Machine-learning estimates for materials that may not exist:

Compound	Space group	Functional	Result
MnCo6Si2MoPt	I-4, #82	ML-r2SCAN	plasma energy ħω_p 2.28 eV
Ir2CoSb	I4/mmm, #139	ML-r2SCAN	plasma energy ħω_p 5.14 eV
Zr2Tl2GeTe4As	P-4m2, #115	ML-r2SCAN+rVV10	plasma energy ħω_p 2.90 eV
BaSr2YIn	P4/mmm, #123	ML-r2SCAN	plasma energy ħω_p 1.87 eV
La4Ge7	C2221, #20	ML-r2SCAN	plasma energy ħω_p 1.86 eV
Sc4Al7ZnMo4	I-4, #82	ML-r2SCAN	plasma energy ħω_p 2.07 eV
SrCaPd6	Cm	ML-r2SCAN	plasma energy ħω_p 3.08 eV
ScBeNbSi3Ru2	Cmm2, #35	ML-r2SCAN	plasma energy ħω_p 2.54 eV
La3Al2O7	I4/mmm, #139	ML-r2SCAN	plasma energy ħω_p 1.97 eV
Cs3AuIn6	Cmme, #67	ML-r2SCAN	plasma energy ħω_p 1.53 eV
LaVGa2SbN2	P-3m1, #164	ML-r2SCAN	plasma energy ħω_p 2.93 eV
Zr5Al4Ag	P4/mmm	ML-r2SCAN	plasma energy ħω_p 4.03 eV
Ba2SrNi2	Immm, #71	ML-r2SCAN	plasma energy ħω_p 2.35 eV
GaGe3Sb3Te2Au4	Cmcm, #63	ML-r2SCAN+rVV10, from the Fermi surface	average unscreened plasma frequency 3.53 eV
Zr2Ge3As3PdAu	P1	ML-r2SCAN	plasma energy ħω_p 3.12 eV
LaSmCr2FeCuC4	R3m, #160	ML-r2SCAN	plasma energy ħω_p 1.93 eV
LaMnGa3	I-4m2, #119	ML-r2SCAN	plasma energy ħω_p 3.46 eV
PbAg3Zn4	Pmna, #53	ML-r2SCAN	plasma energy ħω_p 6.32 eV
CaIr2Ga3	Cmcm	ML-r2SCAN	plasma energy ħω_p 3.88 eV
Y16Zr21N40	R-3m, #166	ML-r2SCAN	plasma energy ħω_p 3.08 eV
Au2ZnBi	P21/m	ML-r2SCAN	plasma energy ħω_p 6.08 eV
SrCaMgZn	P4mm, #99	ML-r2SCAN	plasma energy ħω_p 4.75 eV
YMn4C3	P-43m	ML-r2SCAN	plasma energy ħω_p 2.45 eV
Mg2TiPt8	C2/m, #12	ML-r2SCAN	plasma energy ħω_p 2.92 eV